Learned estimates of DFT results for real and hypothetical materials

Compound  Method  Remark  Schottky barrier height for electrons [eV]
film of ZrPtGe(101) on rhombohedral GeTe(11-20)  ML-r2SCAN+rVV10 with HSE06 band edges  this method failed a lab check  0.56
film of Nb<sub>2</sub>GaC(0001) on TiS<sub>2</sub>(0001)  ML-r2SCAN+rVV10 with HSE06 band edges  this method failed a lab check  0.18
P6/mmm NbB2(11-20) on P3121 GaPO4(0001)  ML-r2SCAN+rVV10 with HSE06 band edges  this method failed a lab check  2.33
film of Ni<sub>2</sub>Si(001) on GaSe(0001) (P6<sub>3</sub>/mmc)  ML-r2SCAN+rVV10 with HSE06 band edges  this method failed a lab check  0.49
film of Ti(10-10) on Zr<sub>2</sub>N<sub>2</sub>S(10-10)  ML-r2SCAN+rVV10 with HSE06 band edges  this method failed a lab check  -0.06
film of LaZn(110) on MgF<sub>2</sub>(100)  ML-r2SCAN+rVV10 with HSE06 band edges  this method failed a lab check  1.90
film of Ru<sub>2</sub>Si(100) on Sc<sub>2</sub>Se<sub>3</sub>(001)  ML-r2SCAN+rVV10 with HSE06 band edges  this method failed a lab check  0.32
film of NiSi(011) on AlInAs<sub>2</sub>(100) [zincblende (110)]  ML-r2SCAN+rVV10 with HSE06 band edges  this method failed a lab check  0.65
R32 Ni3Se2(10-11) on Pmn21 Te2SO7(010)  ML-r2SCAN+rVV10 with HSE06 band edges  this method failed a lab check  0.44
film of Ti<sub>3</sub>AlN(100) on SrHfO<sub>3</sub>(010)  ML-r2SCAN+rVV10 with HSE06 band edges  this method failed a lab check  1.55
film of Nd(0001) on NaAlF<sub>4</sub>(010)  ML-r2SCAN+rVV10 with HSE06 band edges  this method failed a lab check; 4f levels left out  1.28
film of YB<sub>2</sub>(11-20) on AlGaAs<sub>2</sub>(112) [zincblende (110)]  ML-r2SCAN+rVV10 with HSE06 band edges  this method failed a lab check  0.82